formula; space group; case; method; remark; result
Hg₀.₆₂₅Mg₀.₃₇₅Te/cadmium telluride interface grown on Hg₀.₅₆₂₅Cd₀.₄₃₇₅Te(001); -; -; ML-HSE06 + spin-orbit coupling; this method failed a lab check; valence band lineup (first layer measured from the second layer) 0.10 eV
K₂PdP₂S₆; Pnma, orthorhombic; 300 K; ML-r²SCAN+rVV10; -; kL (no isotope scattering) 0.65 W/mK